Compound	Method	Remark	Energy of formation ΔEf [eV atom⁻¹]
amorphous B54Zr46 oxynitride with 66% N	ML-r²SCAN+rVV10	a learned potential made the glass	-1.85
amorphous B22Ni54Pt24	ML-r2SCAN	a learned potential made the glass	-0.11
amorphous La7Sb9Se84	ML-r²SCAN+rVV10	a learned potential made the glass	-0.16
amorphous P2Se89Te9	ML-r²SCAN+rVV10	a learned potential made the glass	0.10
amorphous Ta0.41In0.41Hf0.18O2	ML-r²SCAN+rVV10	a learned potential made the glass	-2.76
amorphous Y48Sr37Ti15 oxide	ML-r²SCAN+rVV10	a learned potential made the glass	-3.52
amorphous SiZrOxNy (Si:Zr = 67:33, O:N = 93:7)	ML-r²SCAN+rVV10	a learned potential made the glass	-3.00
amorphous Hf0.88Ga0.07La0.05O1.94	ML-r²SCAN+rVV10	a learned potential made the glass	-3.64
amorphous Si0.63B0.29Ca0.08O1.775	ML-r²SCAN+rVV10	a learned potential made the glass	-2.88
amorphous Si53N38Zr9 oxide	ML-r²SCAN+rVV10	a learned potential made the glass	-2.45
amorphous C68Si25H7 at 2.129 g/cm³	ML-r²SCAN+rVV10	a learned potential made the glass	0.47
amorphous 43.8HfO2·37.9ZnO·18.3Nb2O5	ML-r²SCAN+rVV10	a learned potential made the glass	-2.92
amorphous Al0.54Si0.28Y0.18O1.64	ML-r²SCAN+rVV10	a learned potential made the glass	-3.26
amorphous SiAlYOxNy (Si:Al:Y = 57:30:13, O:N = 59:41)	ML-r²SCAN+rVV10	a learned potential made the glass	-2.32
amorphous AlSiHfOxNy (Al:Si:Hf = 59:25:16, O:N = 50:50)	ML-r²SCAN+rVV10	a learned potential made the glass	-2.23
amorphous Ca51La22Ti27	ML-r2SCAN	a learned potential made the glass	0.22